Estimates from a network trained on simulations (not calculations)

Within ML-r2SCAN meta-GGA, Zr2RhMg (Amm2) is found to have a cohesive energy per atom with spin-orbit coupling (SOC) of 4.94 eV/atom.
Sr6Mg4B22Pd2Pt (P4mm) was studied in ML-r2SCAN meta-GGA, where its absorptive part ε2 of the interband dielectric function averaged from 800 to 2500 nm equals 22.0.
Within ML-r2SCAN meta-GGA, ScAlN2 (Pmc21) (at 300 K) is found to have a phonon thermal conductivity of 50 W/m·K.
YbRhMg5 (Pm-3m) was studied in ML-r2SCAN meta-GGA, where its C12 equals 36 GPa.
La2SeSF2 (P4mm) was studied in ML-r2SCAN meta-GGA, where its vibrational contribution to the free energy at 100 K equals 29.7 meV per atom.
Within ML-r2SCAN meta-GGA, LaAgOS (P4bm) is found to have a hole DOS mass mdh of 2.36 m₀.
Rb3Ca2BiO6 (C2/m) was studied in ML-r²SCAN shifted to the HSE06 gap, where its Abbe number Vd equals 18.6.
GeAsO4 (C2/m) was studied in ML-r²SCAN+U and HSE06, where its R (below Eg) equals 0.101.
NaMgGaF6 (P321) was studied in ML-r2SCAN meta-GGA, where its vibrational contribution to the free energy at 1000 K equals -252 meV per atom.
A neutral Ni vacancy in Cr3Ni3Pd (P63/mmc) (Ni-rich) was studied in ML-r2SCAN meta-GGA, where its change in net magnetic moment equals 0.59 μ_B.
Within ML-r2SCAN meta-GGA, Hf2Zr6Al2VCo2 (P3) is found to have a Poisson ratio of 0.311.
Within ML-r²SCAN+U, NaGdCu6O8 (Pm-3) is found to have a magnetization of 0.131 T.
Mn2Ti3Al(NbO4)6 (P1) was studied in ML-r²SCAN+U, where its C44 equals 67.6 GPa.
Within ML-r²SCAN with HSE06's shift, a-B23.8Zr16.5O41.8N17.9 (remark: a learned potential made the glass; this method failed a lab check) is found to have an optical constant n at 633 nm of 2.043.
ordered Ge0.2Si0.8 (I4_1/a) was studied in ML-r2SCAN meta-GGA, where its ω_max equals 497 cm^-1.
NiLiPO3 (Cc) was studied in ML-r²SCAN+rVV10, where its minimum phonon thermal conductivity equals 1.41 W/m·K.
RbGeB3O7 (P21/c) was studied in ML-r²SCAN shifted to the HSE06 gap, where its Abbe number Vd equals 74.
Within ML-r2SCAN meta-GGA, Ru5Ge (Cmmm) is found to have a lowest volume plasmon energy Ep of 20.9 eV.
Within ML-HSE06 hybrid DFT, ScCa3As3 (P6_3/mmc) is found to have a predicted band gap with SOC of 1.12 eV.
Within ML-r2SCAN meta-GGA, Al6PdGe (P4/mmm) is found to have a visible transmittance T_vis at a film thickness of 10 nm of 11.3 %.
NaVGa4 (P6/mmm) was studied in ML-r2SCAN meta-GGA, where its interband ε2 at 2 eV equals 18.2.
OCr (Pm-3m) was studied in ML-r2SCAN meta-GGA, where its Poisson ratio equals 0.354.
Within ML-r²SCAN+rVV10, Pd3Pb2Sb (Cmc2_1) is found to have a worst-axis ρ0λ of 26.7 ×10⁻¹⁶ Ω m².
Al2Pd3AuGa4 (P-3m1) was studied in ML-r2SCAN meta-GGA, where its modulus of elasticity equals 90 GPa.